Approximate values from a learned model for materials that may not exist:

crystal & space group & case & theory & result \\
\hline
cubic Ba2PaVCrO7 & Fm-3m & - & ML-r²SCAN+U & hole mass 4.2 m0 \\
InPO4·2H2O & P21/c & at 300 K & ML-DFT (r2SCAN) & phonon thermal conductivity of the isotopically pure crystal 2.21 W m-1 K-1 \\
orthorhombic C2H5ClZn & Pbca & (210) facet & an ML model of the study of adsorption in HSE06 (starting from r²SCAN's structures) & hybrid-DFT (HSE06) adsorption energy for *H 1.13 eV \\
hexagonal Ba2SrCa9Se12 & P6_3mc & - & ML-DD-RSH-CAM with spin-orbit coupling & estimated Eg 3.42 eV \\